a-Si–Zn–Pb–O (24.8 at.% Si, 9.8 at.% Zn, 3 at.% Pb and 62.4 at.% O) by ML-r2SCAN+rVV10 (remark: a learned potential made the glass) => Young's modulus (Y) 59 GPa
amorphous P46Y23Co21Zr10 oxide by ML-r2SCAN+rVV10 (remark: a learned potential made the glass) => Young's modulus (Y) 75 GPa
a-Al–Sr–Ge–O–N (34.4 at.% Al, 9.3 at.% Sr, 2.8 at.% Ge, 27.3 at.% O and 26.2 at.% N) by ML-r2SCAN+rVV10 (remark: a learned potential made the glass) => Young's modulus (Y) 140 GPa
amorphous Zr47Li47Se6 oxide by ML-r2SCAN+rVV10 (remark: a learned potential made the glass) => Young's modulus (Y) 106 GPa
a-Y–Zr–Ta–Al–O (28.5 at.% Y, 3.8 at.% Zr, 3 at.% Ta, 2.7 at.% Al and 62 at.% O) by ML-r2SCAN+rVV10 (remark: a learned potential made the glass) => Young's modulus (Y) 118 GPa
amorphous Te59Zr26Mo15 oxide by ML-r2SCAN+rVV10 (remark: a learned potential made the glass) => Young's modulus (Y) 55 GPa
a-AlH (atomic ratio Al:H = 51:49, mass density 1.818 g cm⁻³) by ML-r2SCAN+rVV10 (remark: a learned potential made the glass) => Young's modulus (Y) 62 GPa
a-SiC:H (39 at.% Si, 15 at.% C and 46 at.% H, mass density 2.307 g cm⁻³) by ML-r2SCAN+rVV10 (remark: a learned potential made the glass) => Young's modulus (Y) 116 GPa
a-AlGeTe (atomic ratio Al:Ge:Te = 46:23:31) by ML-r2SCAN+rVV10 (remark: a learned potential made the glass) => Young's modulus (Y) 56 GPa
a-Si–Ti–Al–O (26.6 at.% Si, 4.7 at.% Ti, 2.4 at.% Al and 66.3 at.% O) by ML-r2SCAN+rVV10 (remark: a learned potential made the glass) => Young's modulus (Y) 65 GPa
amorphous As9Se68Te23 by ML-r2SCAN+rVV10 (remark: a learned potential made the glass) => Young's modulus (Y) 14 GPa
amorphous In39Ge7Se54 by ML-r2SCAN+rVV10 (remark: a learned potential made the glass) => Young's modulus (Y) 36 GPa
a-Si–Al–Zr–Ti–O (15.3 at.% Si, 9.1 at.% Al, 5.6 at.% Zr, 4.9 at.% Ti and 65.2 at.% O) by ML-r2SCAN+rVV10 (remark: a learned potential made the glass) => Young's modulus (Y) 89 GPa
a-GeTeSeS (atomic ratio Ge:Te:Se:S = 48:18:21:13) by ML-r2SCAN+rVV10 (remark: a learned potential made the glass) => Young's modulus (Y) 29 GPa
a-CuSeS (atomic ratio Cu:Se:S = 14:35:51) by ML-r2SCAN+rVV10 (remark: a learned potential made the glass) => Young's modulus (Y) 16 GPa
a-AlAsTeSe (atomic ratio Al:As:Te:Se = 34:23:20:23) by ML-r2SCAN+rVV10 (remark: a learned potential made the glass) => Young's modulus (Y) 36 GPa
a-Y–Al–Nb–O (32.3 at.% Y, 5.5 at.% Al, 1.6 at.% Nb and 60.6 at.% O) by ML-r2SCAN+rVV10 (remark: a learned potential made the glass) => Young's modulus (Y) 115 GPa
FeNbCuB metallic glass (atomic ratio Fe:Nb:Cu:B = 52:20:6:22) by ML-r2SCAN (remark: a learned potential made the glass; the modulus is about 15% above a fully relaxed glass's) => Young's modulus (Y) 166 GPa
a-Sr–La–O (41 at.% Sr, 7.2 at.% La and 51.8 at.% O) by ML-r2SCAN+rVV10 (remark: a learned potential made the glass) => Young's modulus (Y) 53 GPa
a-TiH (atomic ratio Ti:H = 89:11, mass density 2.526 g cm⁻³) by ML-r2SCAN+rVV10 (remark: a learned potential made the glass) => Young's modulus (Y) 115 GPa
amorphous Al59Hf41 oxynitride with 11% N by ML-r2SCAN+rVV10 (remark: a learned potential made the glass) => Young's modulus (Y) 160 GPa
amorphous Co52B29Y19 by ML-r2SCAN (remark: a learned potential made the glass; the modulus is about 15% above a fully relaxed glass's) => Young's modulus (Y) 127 GPa
a-B–Si–Sc–O (30.6 at.% B, 6.2 at.% Si, 1.9 at.% Sc and 61.2 at.% O) by ML-r2SCAN+rVV10 (remark: a learned potential made the glass) => Young's modulus (Y) 34 GPa
a-Pb–Zr–Nb–O (23.1 at.% Pb, 14.6 at.% Zr, 2.8 at.% Nb and 59.4 at.% O) by ML-r2SCAN+rVV10 (remark: a learned potential made the glass) => Young's modulus (Y) 48 GPa
a-W–Ge–O (14.5 at.% W, 14 at.% Ge and 71.5 at.% O) by ML-r2SCAN+rVV10 (remark: a learned potential made the glass) => Young's modulus (Y) 38 GPa
a-In–Si–Sn–O (15.1 at.% In, 11.1 at.% Si, 9.7 at.% Sn and 64.2 at.% O) by ML-r2SCAN+rVV10 (remark: a learned potential made the glass) => Young's modulus (Y) 97 GPa
WNiHfP metallic glass (atomic ratio W:Ni:Hf:P = 56:22:8:14) by ML-r2SCAN (remark: a learned potential made the glass; the modulus is about 15% above a fully relaxed glass's) => Young's modulus (Y) 197 GPa
amorphous Hf44La37B19 oxynitride with 50% N by ML-r2SCAN+rVV10 (remark: a learned potential made the glass) => Young's modulus (Y) 101 GPa
a-Zr–Hf–Si–O–N (17.1 at.% Zr, 13.1 at.% Hf, 6.2 at.% Si, 45.9 at.% O and 17.8 at.% N) by ML-r2SCAN+rVV10 (remark: a learned potential made the glass) => Young's modulus (Y) 144 GPa
a-Ti–Si–Hf–O–N (28.7 at.% Ti, 3.5 at.% Si, 2.8 at.% Hf, 55.3 at.% O and 9.8 at.% N) by ML-r2SCAN+rVV10 (remark: a learned potential made the glass) => Young's modulus (Y) 136 GPa
a-K–Al–Si–B–O (22.3 at.% K, 11.9 at.% Al, 7.1 at.% Si, 6.2 at.% B and 52.5 at.% O) by ML-r2SCAN+rVV10 (remark: a learned potential made the glass) => Young's modulus (Y) 36 GPa
a-CoSiOH (atomic ratio Co:Si:O:H = 55:30:11:4, mass density 2.458 g cm⁻³) by ML-r2SCAN+rVV10 (remark: a learned potential made the glass) => Young's modulus (Y) 192 GPa